YSc2In3WO12 (I4/m) was studied in ML-r2SCAN+rVV10, where its shear modulus μ equals 70 GPa.